Output of a DFT surrogate for known or invented materials.

Within ML-r2SCAN with HSE06's shift, a-Sb49Se37Te13Si1 (remark: a learned potential made the glass; this method failed a lab check) is found to have a predicted optical gap E_opt from Tauc extrapolation of 0.77 eV.